Values estimated by a neural network for known or invented materials (not calculations).

Calculations on amorphous Tm0.7Al0.3O0.91N0.39 on Ge7Sn with ML-r²SCAN with hybrid band edges (remark: a learned potential made the glass; this method failed a lab check; 4f levels left out) yield an electron barrier from the semiconductor into the insulator of 2.6 eV. With ML-r²SCAN with hybrid band edges, we obtain for amorphous Mg<sub>0.6</sub>Ti<sub>0.4</sub>O<sub>1.4</sub>/InGaAs<sub>2</sub> (remark: a learned potential made the glass; this method failed a lab check) an electron barrier from the semiconductor into the insulator of 2.2 eV. Calculations on amorphous Ta<sub>0.9</sub>Hf<sub>0.1</sub>O<sub>2.45</sub>/Si<sub>3</sub>Ge with ML-r²SCAN with hybrid band edges (remark: a learned potential made the glass; this method failed a lab check) yield an electron barrier from the semiconductor into the insulator of 0.8 eV. With ML-r²SCAN with hybrid band edges, we obtain for amorphous Ti0.7Si0.3O1.22N0.52 on Ge (remark: a learned potential made the glass; this method failed a lab check) an electron barrier from the semiconductor into the insulator of 1.2 eV. Calculations on amorphous Zr<sub>0.7</sub>Zn<sub>0.3</sub>O<sub>1.7</sub>/4H-SiC with ML-r²SCAN with hybrid band edges (remark: a learned potential made the glass; this method failed a lab check) yield an electron barrier from the semiconductor into the insulator of 0.3 eV. Calculations on amorphous Ga<sub>0.6</sub>Nb<sub>0.4</sub>O<sub>1.9</sub>/4H-SiC with ML-r²SCAN with hybrid band edges (remark: a learned potential made the glass; this method failed a lab check) yield an electron barrier from the semiconductor into the insulator of 0.0 eV. With ML-r²SCAN with hybrid band edges, we obtain for amorphous Ti<sub>x</sub>Zr<sub>1−x</sub>O<sub>2</sub> (x = 0.9)/1L WS<sub>2</sub> (remark: a learned potential made the glass; this method failed a lab check) an electron barrier from the semiconductor into the insulator of 0.1 eV. Calculations on amorphous Hf<sub>0.8</sub>Be<sub>0.2</sub>O<sub>1.8</sub>/1L MoS<sub>2</sub> with ML-r²SCAN with hybrid band edges (remark: a learned potential made the glass; this method failed a lab check) yield an electron barrier from the semiconductor into the insulator of 2.5 eV. Calculations on amorphous Si<sub>0.5</sub>Y<sub>0.5</sub>O<sub>1.5</sub>N<sub>0.17</sub>/Ga<sub>2</sub>AsSb with ML-r²SCAN with hybrid band edges (remark: a learned potential made the glass; this method failed a lab check) yield an electron barrier from the semiconductor into the insulator of 3.0 eV. With ML-r²SCAN with hybrid band edges, we obtain for amorphous TaYO<sub>4</sub>/Ge (remark: a learned potential made the glass; this method failed a lab check) an electron barrier from the semiconductor into the insulator of 2.3 eV. Calculations on amorphous Si0.6Hf0.4O2 on 4H-SiC with ML-r²SCAN with hybrid band edges (remark: a learned potential made the glass; this method failed a lab check) yield an electron barrier from the semiconductor into the insulator of 2.0 eV. Calculations on amorphous Hf0.6Zn0.4O1.6 on Ga2AsSb with ML-r²SCAN with hybrid band edges (remark: a learned potential made the glass; this method failed a lab check) yield an electron barrier from the semiconductor into the insulator of 1.9 eV. With ML-r²SCAN with hybrid band edges, we obtain for amorphous Ta<sub>0.9</sub>Zr<sub>0.1</sub>O<sub>2.45</sub>/Ge (remark: a learned potential made the glass; this method failed a lab check) an electron barrier from the semiconductor into the insulator of 1.6 eV. Calculations on amorphous Ca2B2O5 on 4H-SiC with ML-r²SCAN with hybrid band edges (remark: a learned potential made the glass; this method failed a lab check) yield an electron barrier from the semiconductor into the insulator of 1.0 eV. With ML-r²SCAN with hybrid band edges, we obtain for amorphous Ga<sub>2</sub>Ge<sub>2</sub>O<sub>7</sub>/InGaAs<sub>2</sub> (remark: a learned potential made the glass; this method failed a lab check) an electron barrier from the semiconductor into the insulator of 1.1 eV. Calculations on amorphous Sc<sub>0.8</sub>Y<sub>0.2</sub>O<sub>1.5</sub>/GaN with ML-r²SCAN with hybrid band edges (remark: a learned potential made the glass; this method failed a lab check) yield an electron barrier from the semiconductor into the insulator of 1.6 eV. With ML-r²SCAN with hybrid band edges, we obtain for amorphous Al<sub>2</sub>O<sub>3</sub>/1L MoSe<sub>2</sub> (remark: a learned potential made the glass; this method failed a lab check) an electron barrier from the semiconductor into the insulator of 1.7 eV. Calculations on amorphous Al0.8Ra0.2O1.4 on GaN with ML-r²SCAN with hybrid band edges (remark: a learned potential made the glass; this method failed a lab check) yield an electron barrier from the semiconductor into the insulator of 2.3 eV. Calculations on amorphous Sc<sub>0.6</sub>Al<sub>0.4</sub>O<sub>0.91</sub>N<sub>0.39</sub>/Ge with ML-r²SCAN with hybrid band edges (remark: a learned potential made the glass; this method failed a lab check) yield an electron barrier from the semiconductor into the insulator of 2.2 eV. With ML-r²SCAN with hybrid band edges, we obtain for amorphous B2O3 on SiGe3 (remark: a learned potential made the glass; this method failed a lab check) an electron barrier from the semiconductor into the insulator of 4.5 eV. With ML-r²SCAN with hybrid band edges, we obtain for amorphous Dy<sub>0.6</sub>Hf<sub>0.4</sub>O<sub>1.7</sub>/1L MoSe<sub>2</sub> (remark: a learned potential made the glass; this method failed a lab check; 4f levels left out) an electron barrier from the semiconductor into the insulator of 2.8 eV. Calculations on amorphous B<sub>0.8</sub>Al<sub>0.2</sub>O<sub>1.5</sub>/Si with ML-r²SCAN with hybrid band edges (remark: a learned potential made the glass; this method failed a lab check) yield an electron barrier from the semiconductor into the insulator of 3.3 eV. Calculations on amorphous MgSiO<sub>3</sub>/GaN with ML-r²SCAN with hybrid band edges (remark: a learned potential made the glass; this method failed a lab check) yield an electron barrier from the semiconductor into the insulator of 3.0 eV. Calculations on amorphous Y0.7Nb0.3O1.8 on GaN with ML-r²SCAN with hybrid band edges (remark: a learned potential made the glass; this method failed a lab check) yield an electron barrier from the semiconductor into the insulator of 1.2 eV.